Estimates for ideal, clean interfaces

At the surrogate r²SCAN+rVV10 level, Sc3InN(110) [Pm-3m] grown on Ba2TiO4(10-1) [P2_1/c] (remark: this method failed a lab check: work of separation) shows a work of separation W_sep of 1.9 J/m2.
According to surrogate r²SCAN+rVV10, Ta5N6(0001) [P6_3/mcm] grown on VP(10-10) [P6_3/mmc] has a work of separation W_sep of 2.4 J/m2.
At the surrogate r²SCAN+rVV10 level, PbSb2O6(11-20) [P-31m] grown on PtO2(100) [Pnnm] shows a work of separation W_sep of 1.5 J/m2.
According to surrogate r²SCAN+rVV10, Ni3Se2(10-11) [R32] grown on Fe3Si(110) [Fm-3m] has a work of separation W_sep of 2.1 J/m2.
According to surrogate r²SCAN+rVV10, Nb(110) on TaSi2(0001) (C40 structure) (remark: this method has passed no lab check, and failed one on pairs that react) has a work of separation W_sep of 4.8 J/m2.
At the surrogate r²SCAN+rVV10 level, LaRu2(111) [Fd-3m] grown on Pt3Si(11-1) [C2/m] shows a work of separation W_sep of 3.6 J/m2.
According to surrogate r²SCAN+rVV10, WC(10-10) [P-6m2] grown on NaScO2(10-14) [R-3m] (remark: this method failed a lab check: work of separation) has a work of separation W_sep of 0.8 J/m2.
At the surrogate r²SCAN+rVV10 level, the MoO2(100)–Tl(0001) interface (remark: this method has passed no lab check, and failed one on pairs that react) shows a work of separation W_sep of 0.7 J/m2.
At the surrogate r²SCAN+rVV10 level, the B-terminated TaB2(0001)–Co(0001) interface (remark: this method has passed no lab check, and failed one on pairs that react) shows a work of separation W_sep of 4.4 J/m2.
According to surrogate r²SCAN+rVV10, ZrSi2(021) [Cmcm] grown on BN(110) [F-43m] (remark: this method failed a lab check: work of separation) has a work of separation W_sep of 1.1 J/m2.
According to surrogate r²SCAN+rVV10, Ca(111) [Fm-3m] grown on YPd3(111) [Pm-3m] has a work of separation W_sep of 2.3 J/m2.
According to surrogate r²SCAN+rVV10, Sc3InN(110) [Pm-3m] grown on Mo(110) [Im-3m] has a work of separation W_sep of 2.7 J/m2.
At the surrogate r²SCAN+rVV10 level, WS2(0001) [P6_3/mmc] grown on BaMg2Sb2(0001) [P-3m1] shows a work of separation W_sep of 0.4 J/m2.
According to surrogate r²SCAN+rVV10, Ce(001) on SrHfO3(001) (orthorhombic perovskite structure) (remark: this method failed a lab check: a work of adhesion's change between two substrates) has a work of separation W_sep of 1.8 J/m2.
According to surrogate r²SCAN+rVV10, Ni2Ge(100) [Pnma] grown on AlB2(0001) [P6/mmm] has a work of separation W_sep of 3.2 J/m2.
At the surrogate r²SCAN+rVV10 level, Cr5B3(001) [I4/mcm] grown on Nb3Te4(10-10) [P6_3/m] shows a work of separation W_sep of 2.8 J/m2.
At the surrogate r²SCAN+rVV10 level, V3Si(110) [Pm-3n] grown on Na2HgO2(110) [I4/mmm] (remark: this method failed a lab check: work of separation) shows a work of separation W_sep of 3.6 J/m2.
According to surrogate r²SCAN+rVV10, PdCoO2(01-12) [R-3m] grown on Ti3AlN(110) [Pm-3m] has a work of separation W_sep of 4.4 J/m2.
According to surrogate r²SCAN+rVV10, TiAl(101) on Ta-ended TaN(10−11) (tungsten carbide structure) (remark: this method has passed no lab check, and failed one on pairs that react) has a work of separation W_sep of 3.9 J/m2.
At the surrogate r²SCAN+rVV10 level, Pm-3m HfRu(100) on Im-3m K(110) shows a work of separation W_sep of 1.1 J/m2.
At the surrogate r²SCAN+rVV10 level, MoC(10-10) [P-6m2] grown on Ni(110) [Fm-3m] shows a work of separation W_sep of 4.4 J/m2.
According to surrogate r²SCAN+rVV10, Lu(10-10) [P6_3/mmc] grown on CaAg(001) [Cmcm] has a work of separation W_sep of 1.8 J/m2.
According to surrogate r²SCAN+rVV10, Bi2Ru2O7(110) [Fd-3m] grown on GeS(001) [Pnma] (remark: this method failed a lab check: work of separation) has a work of separation W_sep of 1.4 J/m2.
At the surrogate r²SCAN+rVV10 level, Au(110) [Fm-3m] grown on Ni3Sn4(20-1) [C2/m] shows a work of separation W_sep of 2.2 J/m2.